README: all listed values are machine-learned estimates of what the stated method would give and should not be cited as calculations or measurements. Some random noise has been added.

According to ML-predicted r2SCAN+rVV10, the separation energy per unit area (after relaxation, impurity kept on the side that minimizes the energy) for Ni(001) on MgGa2O4(001) (spinel structure) with 5.8e14 Cl atoms per square centimetre between them (remark: this method failed a lab check: a work of adhesion's change between two substrates) equals 0.5 J/m².
Within ML-predicted r2SCAN+rVV10, the separation energy per unit area (after relaxation, impurity kept on the side that minimizes the energy) for Al(001) on Mg-ended KMgF3(001) (cubic perovskite structure) with Mn at a dose of 6.4e14 cm^-2 where the two meet (remark: this method failed a lab check: a work of adhesion's change between two substrates) comes to about 0.80 J/m2.
At the ML-predicted r2SCAN level, the separation energy per unit area (after relaxation, impurity kept on the side that minimizes the energy) for In(101)/C54-type TiSi2(010) with B impurities at 6.2e14 cm⁻² between film and substrate (remark: not checked against measurements) is 1.16 J/m².
Modelling a film of Sn(100) on tetragonal zirconia-type ZrO2(001) with 1.06 ML of O at the interface (remark: not checked against measurements) with ML-predicted r2SCAN, one finds that the work of separation after relaxation is 0.56 J/m².
If you need the relaxed work of separation (cost per unit area of detaching the film, with the impurity on the more favourable face) for an overlayer of TiN(001) on Mo2C(111) (ζ-Fe2N structure) with 13.6 atoms of Mn per square nanometre at the buried interface (remark: not checked against measurements), ML-predicted r2SCAN gives about 3.8 J/m2.
With exchange and correlation described by ML-predicted r2SCAN, the separation energy per unit area (after relaxation, impurity kept on the side that minimizes the energy) for W(110) on Ta-ended tungsten carbide-type TaN(10-12) with 5.8 S atoms per square nanometre trapped beneath the film (remark: not checked against measurements) is 3.0 J/m².
Note that the ML-predicted r2SCAN+rVV10 work of separation after relaxation for a layer of CuAu(101) on a substrate of molybdenum disilicide-type WSi2(101) with O at an areal density of 6.5 nm^-2 sandwiched between them (remark: this method has passed no lab check, and failed one on pairs that react) is 1.6 J/m².
The ML-predicted r2SCAN data give the work of separation (relaxed separated slabs minus the joined interface, per unit area, with the impurity on its preferred side) for RuAl(110) on rock salt-type NaCl(110) with F impurities at 1.1e15 cm⁻² trapped beneath the film (remark: not checked against measurements) as 0.2 J/m2.
For the interface between Al(111) and B-ended aluminium diboride-type VB2(0001) containing Zr at 0.11 monolayer coverage (remark: this method has passed no lab check, and failed one on pairs that react), the ML-predicted r2SCAN+rVV10 film-substrate work of separation (including relaxation, with the impurity remaining on the surface where it is more stable) is about 2.8 J/m².
Q: What is the ML-predicted r2SCAN impurity-modified work of separation for the In(101)/tungsten carbide-type TaN(10-10) boundary decorated with 1.1e15 atoms/cm² of N (remark: not checked against measurements)? A: 0.5 J/m².
The ML-predicted r2SCAN+rVV10 prediction for the relaxed work of separation of Cu(001) on RuB2(110) (ruthenium diboride structure) with 6.8e14 F atoms per square centimetre where the two meet (remark: this method has passed no lab check, and failed one on pairs that react) is about 0.9 J/m2.
